Estimated by a model fitted to DFT

ML-estimated HSE06 hybrid DFT run on 3C-silicon carbide, vacancy-mediated Zn diffusion on the C sublattice, q=+2 finished: migration barrier = 5.4 eV
ML-HSE06 hybrid DFT run on monoclinic hafnium oxide, (Cu_i–Al_Hf) defect complex (remark: shallow levels aren't counted) finished: charge-state transition level (+2/+1) referenced to the VBM = 0.81 eV